Rough figures, taken from calculations and perturbed at random.

Method: approximate r2SCAN with HSE06 band edges; property: electron injection barrier; structure: the interface between Yb and GaSb (001) (remark: this method failed a lab check: a barrier's change between two contacts on one III–V crystal; this method failed a lab check: a barrier's change between two nitrides or other such compounds on Si or Ge); value: 0.6 eV.
Next is a Ba–C defect pair (Ba_Hf–C_O) in monoclinic hafnia (P2_1/c), where approximate HSE06 puts the metastable E_CBM - E(1−/0) at 2.6 eV.
The approximate r2SCAN (Ansatz, on a learned potential's structure, grain ang: 16, mesh ang: 48, relaxed ang: 11) number for the mean segregation energy ΔE_seg per point defect of a Σ5(210) grain boundary in Cu with S in hole 1 is about -1.38 eV.
In the case of Si on Hf's site next to Ti on Hf's site in HfSiO4 (I41/amd), the pairing energy (Si_Hf^1+ + Ti_Hf^0 -> (Si_Hf-Ti_Hf)^1+, energy cost of separating the pair) from approximate HSE06 is about 0.55 eV.
If approximate HSE06 is used for an O–P defect pair (O_P–P_In) in indium(III) phosphide, the resulting E(1+/3+) - E_VBM is about 0.4 eV.
Next is Pd interstitial migration in gallium(III) phosphide (neutral charge state), where approximate r2SCAN puts the barrier to long-range migration in three dimensions at 0.2 eV.
